cubic Fr2LiYI6 in Fm-3m, No. 225 by ML-r²SCAN+rVV10 shifted to the HSE06 gap => long-wavelength limit of the optical refractive index n_∞ 1.97
monoclinic Li6Gd2WO9 in C2, No. 5 by ML-r²SCAN shifted to the HSE06 gap => Abbe's number 32.3
hexagonal LuCuSe2 in P63/mmc, No. 194 by ML-r²SCAN+rVV10 shifted to the HSE06 gap => refractive index at 589 nm (E ⊥ c) 2.96
tetragonal Pt6AuAl in P4/mmm, No. 123 by ML-DFT (r2SCAN) => average volume per atom 15.2 Å^3/atom